Machine-learning estimates, not calculations

Calculations on Y(0001)/CdF2(111) (fluorite type) with ML-r2SCAN+rVV10 (remark: this method failed a lab check: a work of adhesion's change between two substrates) yield an interfacial cleavage energy of 3.2 J/m². With ML-r2SCAN+rVV10, we obtain for I4/mcm Nb5Si3(110) on Im-3m W(110) a work of separation (WoS) of 5.04 J/m². With ML-r2SCAN+rVV10, we obtain for the body-centered cubic W(110)/rhombohedral BiAlO3(11-20) interface (remark: this method failed a lab check: work of separation) a work of separation (WoS) of 3.34 J/m². With ML-r2SCAN+rVV10, we obtain for P4/nmm SmSF(001) on P4/nmm BiOI(001) a work of separation (WoS) of 0.39 J/m². With ML-r2SCAN+rVV10, we obtain for Fm-3m CrN(100) on Pm-3m BaZrO3(100) a work of separation (WoS) of 2.61 J/m². With ML-r2SCAN+rVV10, we obtain for the MgCu2-type YNi2(110)/CdI2-type PdTe2(0001) interface a work of separation (WoS) of 2.51 J/m². Calculations on the tetragonal Co2B(101)/trigonal Ta2C(10-10) interface with ML-r2SCAN+rVV10 yield a work of separation (WoS) of 6.06 J/m². Calculations on the monoclinic Ta6S(100)/hexagonal MoP(10-11) interface with ML-r2SCAN+rVV10 yield a work of separation (WoS) of 3.68 J/m². Calculations on the cubic Na2Se(111)/cubic K2Se(111) interface with ML-r2SCAN+rVV10 yield a work of separation (WoS) of 0.27 J/m². Calculations on the hexagonal Nb2GaC(0001)/cubic HfW2(111) interface with ML-r2SCAN+rVV10 yield a work of separation (WoS) of 6.4 J/m². Calculations on R-3m HgIn(01-12) on I4/mmm Y2BiO2(101) with ML-r2SCAN+rVV10 yield a work of separation (WoS) of 0.92 J/m². With ML-r2SCAN+rVV10, we obtain for the CuAu-I-type MnPt(001)/tetragonal BaWO4(001) interface (remark: this method failed a lab check: work of separation) a work of separation (WoS) of 1.02 J/m². With ML-r2SCAN+rVV10, we obtain for the C15 PrPt2(110)/B2 TmTl(100) interface a work of separation (WoS) of 3.46 J/m². Calculations on the tetragonal ZnF2(100)/orthorhombic Ag2GeO3(010) interface with ML-r2SCAN+rVV10 yield a work of separation (WoS) of 1.11 J/m². With ML-r2SCAN+rVV10, we obtain for the cubic YIr2(110)/hexagonal Ti2AlC(0001) interface a work of separation (WoS) of 4.86 J/m². With ML-r2SCAN+rVV10, we obtain for the trigonal Mg3Sb2(10-11)/cubic ZnTe(100) interface a work of separation (WoS) of 0.59 J/m². Calculations on the hexagonal Ti(10-10)/hexagonal YSi2(10-10) interface with ML-r2SCAN+rVV10 yield a work of separation (WoS) of 3.5 J/m². Calculations on the Co2Si-type Ni2Ge(001)/wolframite-type InNbO4(010) interface with ML-r2SCAN+rVV10 (remark: this method failed a lab check: work of separation) yield a work of separation (WoS) of 1.55 J/m². With ML-r2SCAN+rVV10, we obtain for the L12 NbRh3(100)/cubic CoSi2(110) interface a work of separation (WoS) of 4.53 J/m². With ML-r2SCAN+rVV10, we obtain for the orthorhombic PtSi(101)/hexagonal Tc(10-10) interface a work of separation (WoS) of 3.78 J/m². With ML-r2SCAN+rVV10, we obtain for the cubic NbO(100)/orthorhombic Rb2P3(111) interface (remark: this method failed a lab check: work of separation) a work of separation (WoS) of 1.14 J/m². Calculations on AgMg(110) on Si2N2O(010) (sinoite structure) with ML-r2SCAN+rVV10 (remark: this method failed its lab check) yield an interfacial cleavage energy of 1.65 J/m². With ML-r2SCAN+rVV10, we obtain for the rhombohedral Pt3Te4(0001)/ζ-Fe2N-type W2C(101) interface a work of separation (WoS) of 2.3 J/m². Calculations on the tetragonal TaP(103)/rutile-type IrO2(100) interface with ML-r2SCAN+rVV10 yield a work of separation (WoS) of 2.57 J/m². With ML-r2SCAN+rVV10, we obtain for the cubic CoGa(111)/rhombohedral Ga2O3(10-11) interface (remark: this method failed a lab check: work of separation) a work of separation (WoS) of 1.96 J/m². With ML-r2SCAN+rVV10, we obtain for Al3Sc(111)/B-terminated YB2(0001) (aluminium diboride type) (remark: this method has passed no lab check, and failed one on pairs that react) an interfacial cleavage energy of 4.34 J/m². With ML-r2SCAN+rVV10, we obtain for the cubic Laves phase MgCu2(111)/cubic BaF2(110) interface (remark: this method failed a lab check: work of separation) a work of separation (WoS) of 1.06 J/m². Calculations on the CsCl-type YAg(110)/cubic pyrochlore Ca2Ta2O7(110) interface with ML-r2SCAN+rVV10 (remark: this method failed a lab check: work of separation) yield a work of separation (WoS) of 1.39 J/m². With ML-r2SCAN+rVV10, we obtain for the body-centered cubic W(111)/rhombohedral RbTmS2(10-14) interface (remark: this method failed a lab check: work of separation) a work of separation (WoS) of 1.74 J/m². With ML-r2SCAN+rVV10, we obtain for I41md TaAs(001) on P-3m1 SiTe2(10-10) a work of separation (WoS) of 3.18 J/m². Calculations on Fm-3m ZrN(100) on Pnma YCuS2(100) with ML-r2SCAN+rVV10 (remark: this method failed a lab check: work of separation) yield a work of separation (WoS) of 0.98 J/m². With ML-r2SCAN+rVV10, we obtain for the cubic LaRh2(111)/orthorhombic Te2SO7(110) interface (remark: this method failed a lab check: work of separation) a work of separation (WoS) of 1.9 J/m².